Output of a DFT surrogate for possibly hypothetical materials.

| formula | theory | remark | hole barrier [eV] |
|---|---|---|---|
| NdPt2 (110) on top of potassium hexachloroplatinate (110), fit 3 | ML-r²SCAN+rVV10 with HSE06 band edges | this method failed a lab check; 4f levels left out | 2.50 |
| SrRuO$_{3}$(010) [Pnma] on a LiF(100) [Fm-3m] substrate | ML-r²SCAN+rVV10 with HSE06 band edges | this method failed a lab check | 5.55 |
| MoSi$_{2}$(001) [I4/mmm] on a BeS(110) [F-43m] substrate | ML-r²SCAN+rVV10 with HSE06 band edges | this method failed a lab check | 2.45 |
| I4/mmm ZrAl3(101) on C2/m Gd3BiO3(100) | ML-r²SCAN+rVV10 with HSE06 band edges | this method failed a lab check; 4f levels left out | -0.18 |
| R-3m PtCoO2(01-12) on P21/c As2Se3(010), fit 2 | ML-r²SCAN+rVV10 with HSE06 band edges | this method failed a lab check | 0.90 |
| Cu(111) [Fm-3m] on a CaSnO$_{3}$(0001) [R-3] substrate | ML-r²SCAN+rVV10 with HSE06 band edges | this method failed a lab check | 2.92 |
| YB$_{2}$(10-11) [P6/mmm] on a SnO(001) [P4/nmm] substrate | ML-r²SCAN+rVV10 with HSE06 band edges | this method failed a lab check | 0.38 |
| TaO$_{2}$(110) [P4$_{2}$/mnm] on an AgGaS$_{2}$(110) [I-42d] substrate | ML-r²SCAN+rVV10 with HSE06 band edges | this method failed a lab check | 1.67 |
| P63/mmc C(0001) on P-3m1 Mg3Sb2(0001) | ML-r²SCAN+rVV10 with HSE06 band edges | this method failed a lab check | -0.34 |
| Au(111) [Fm-3m] on a Zn$_{2}$PN$_{3}$(100) [Cmc2$_{1}$] substrate | ML-r²SCAN+rVV10 with HSE06 band edges | this method failed a lab check | 1.53 |
| Pnma PdSi(011) on Pnnm CaBr2(110) | ML-r²SCAN+rVV10 with HSE06 band edges | this method failed a lab check | 3.16 |
| SrHg(110) [Pm-3m] on a MoS$_{2}$(0001) [R3m] substrate | ML-r²SCAN+rVV10 with HSE06 band edges | this method failed a lab check | 1.05 |
| TiAl(101) [P4/mmm] on a GaN(0001)B [P6$_{3}$mc] substrate, lattice match 3 | ML-r²SCAN+rVV10 with HSE06 band edges | this method failed a lab check | 2.38 |
| Fm-3m ScSe(100) on R-3c Al2O3(0001) | ML-r²SCAN+rVV10 with HSE06 band edges | this method failed a lab check | 4.91 |
| Fe(110) [Im-3m] on a ZnSnF$_{6}$(01-12) [R-3] substrate | ML-r²SCAN+rVV10 with HSE06 band edges | this method failed a lab check | 5.53 |
| Mo$_{3}$Ga(110) [Pm-3n] on a CaO(100) [Fm-3m] substrate | ML-r²SCAN+rVV10 with HSE06 band edges | this method failed a lab check | 3.87 |
| Ba$_{3}$SnO(110) [Pm-3m] on a CaHI(001) [P4/nmm] substrate | ML-r²SCAN+rVV10 with HSE06 band edges | this method failed a lab check | 3.76 |
| TiGe$_{2}$(001) [Fddd] on a BaMg$_{2}$As$_{2}$(0001) [P-3m1] substrate | ML-r²SCAN+rVV10 with HSE06 band edges | this method failed a lab check | 1.05 |
| Ru$_{2}$Si(010) [Pnma] on a SrO(100) [Fm-3m] substrate | ML-r²SCAN+rVV10 with HSE06 band edges | this method failed a lab check | 2.98 |
| PtCoO$_{2}$(0001) [R-3m] on a Ge$_{2}$Sb$_{2}$S$_{5}$(0001) [P-3m1] substrate, lattice match 2 | ML-r²SCAN+rVV10 with HSE06 band edges | this method failed a lab check | 0.54 |
| Pm-3m NbRh3(111) on P42/mnm SnO2(101) | ML-r²SCAN+rVV10 with HSE06 band edges | this method failed a lab check | 2.72 |
| PrB$_{6}$(111) [Pm-3m] on an InGaAs$_{2}$(100) [P-4m2] [zincblende (110)] substrate, lattice match 4 | ML-r²SCAN+rVV10 with HSE06 band edges | this method failed a lab check; 4f levels left out | 0.55 |
| PtCoO$_{2}$(0001) [R-3m] on a CrN(100) [Fm-3m] substrate | ML-r²SCAN+rVV10 with HSE06 band edges | this method failed a lab check | 1.13 |
| Fe$_{2}$B(101) [I4/mcm] on an InS(100) [Pnnm] substrate | ML-r²SCAN+rVV10 with HSE06 band edges | this method failed a lab check | 1.74 |